| Formula | Symmetry | Case | Theory | Ionization potential [eV] |
|---|---|---|---|---|
| As3 I5 Tl2 Zn4 | #25 | (010)-oriented surface | ML-r2SCAN+rVV10 | 5.36 |
| Al1 Sb2 Se4 Te2 Tl3 | #12 | (20-1)-oriented surface | ML-DFT-r2SCAN | 4.57 |
| NaAgRh2O4 | P-3m1 | (01-12) surface | ML-DFT-r2SCAN | 3.95 |
| Cl4 I1 Tl1 | #140 | (102)-oriented surface | ML-DFT-r2SCAN | 6.99 |
| potassium bromide | #225 | (100)-oriented surface | ML-DFT-r2SCAN | 6.32 |
| NaOF | P21/c | (100) surface | ML-DFT-r2SCAN | 5.69 |
| copper scandium tin sulfide (CuScSnS<sub>3</sub>) | #63 | (010)-oriented surface | ML-r2SCAN+rVV10 | 4.63 |
| magnesium thioaluminate | #63 | (010)-oriented surface | ML-r2SCAN+rVV10 | 6.44 |
| BiAsO3 | P2/c | (101) surface | ML-DFT-r2SCAN | 5.65 |
| C<sub>13</sub>H<sub>17</sub>NO<sub>2</sub>S | #16 | (101)-oriented surface | ML-r2SCAN+rVV10 | 5.38 |
| Lu2 O6 S7 Si2 Zn6 | #2 | (001)-oriented surface | ML-DFT-r2SCAN | 6.43 |
| Cs2 Li2 S4 Si1 | #2 | (-111)-oriented surface | ML-r2SCAN+rVV10 | 4.31 |
| strontium zinc chloride (SrZn<sub>2</sub>Cl<sub>6</sub>) | #59 | (001)-oriented surface | ML-r2SCAN+rVV10 | 7.97 |
| LiLuTeO4 | P21 | (102) surface | ML-DFT-r2SCAN | 5.74 |
| Cs2KAsO4 | P21/m | (10-1) surface | ML-DFT-r2SCAN | 4.21 |
| lithium metaborate | #9 | (010)-oriented surface | ML-DFT-r2SCAN | 6.63 |
| thallium magnesium fluoride (Tl<sub>4</sub>Mg<sub>3</sub>F<sub>10</sub>) | #139 | (001)-oriented surface | ML-r2SCAN+U | 6.21 |
| O5 Sb2 Sr2 | #62 | (110)-oriented surface | ML-DFT-r2SCAN | 4.87 |
| KCe2Ge6N11 | P4bm | (110) surface | ML-DFT-r2SCAN | 3.95 |
| CsMgBi intermetallic | #198 | (110)-oriented surface | ML-DFT-r2SCAN | 2.64 |
| scandium vanadium nitride (ScV<sub>3</sub>N<sub>6</sub>) | #26 | (130)-oriented surface | ML-DFT-r2SCAN | 5.75 |
| potassium sodium aluminum oxide (K<sub>2</sub>NaAlO<sub>3</sub>) | #67 | (110)-oriented surface | ML-DFT-r2SCAN | 2.81 |
| CrVBO5 | C2/c | (10-1) surface | ML-DFT-r2SCAN | 5.52 |
| Rb2TeI6 | P21/c | (10-2) surface | ML-r2SCAN+rVV10 | 6.08 |
| Ge15 Hf1 Se8 Te8 | #1 | (001)-oriented surface | ML-DFT-r2SCAN | 4.76 |
| BiScAlTe3 | P-3m1 | (0001) surface | ML-DFT-r2SCAN | 4.85 |
| hafnium niobium molybdenum oxide (Hf<sub>2</sub>Nb<sub>6</sub>MoO<sub>15</sub>) | #38 | (100)-oriented surface | ML-DFT-r2SCAN | 3.70 |
| Ge1 Nb1 O6 Sc1 | #2 | (011)-oriented surface | ML-DFT-r2SCAN | 7.72 |
| NiO | P42/m | (121) surface | ML-DFT-r2SCAN | 4.92 |
| Ba1 N2 O6 Pd1 | #161 | (11-20)-oriented surface | ML-DFT-r2SCAN | 5.51 |
| Al6 O12 Te1 | #58 | (211)-oriented surface | ML-DFT-r2SCAN | 7.07 |
| calcium beryllium phosphide (CaBe<sub>2</sub>P<sub>2</sub>) | #139 | (001)-oriented surface | ML-r2SCAN+rVV10 | 2.33 |